According to ML-r²SCAN, Ac₆ScF₁₂ (R-3) has a shear wave velocity of 1.87 km/s.
According to ML-r2SCAN+U and HSE06, ScTa₂Ti₆FeO₂₀ (P4₂nm) has a single-crystal elastic constant C11 of 317 GPa.
According to ML-r²SCAN, Zr₂TiAu (Ama2) has an interband imaginary permittivity ε″ at 1 eV of 51.3.
According to ML-r²SCAN, Ir₃Ga (Pm-3m) has an interband imaginary permittivity ε″ at 3 eV of 18.6.
According to ML-r2SCAN+U, Mg₅V₃O₈ (Cmcm) has a bandgap pressure coefficient αP of 41 meV/GPa.
At the ML-r2SCAN+rVV10 level, Mg₂Ti(CN₂)N₂ (I-4m2) shows a predicted band-gap deformation potential dE_g/d ln V of 0.63 eV.
At the ML-r2SCAN+U level, CrAsUO₆ (P-42₁m) shows a saturation magnetization of 0.073 T.
At the ML-r²SCAN level, YLa₂Cu₉ (P6₃/mmc) shows an electrical resistivity times electron MFP of 16.5 ×10⁻¹⁶ Ω m².
At the ML-r²SCAN level, Ba₃Mg₃Ag₄Ge₂ (P6₃/mmc) shows an interband imaginary permittivity ε″ at 3 eV of 9.1.
According to ML-r2SCAN with spin–orbit coupling, Rb₃SF (P4/mbm) has a linear spin-splitting coefficient of the conduction band of 0.0000 eV Å.
At the ML-r2SCAN shifted to the HSE06 gap level, BaTiN2 (Pmmn) shows a direct absorption onset at α = 1 μm⁻¹ of 1.78 eV.
According to ML-r²SCAN, PdTaRhO₆ (P4₂nm) (for T = 300 K) has a median relaxation time τ of the heat carriers of 23.3 ps.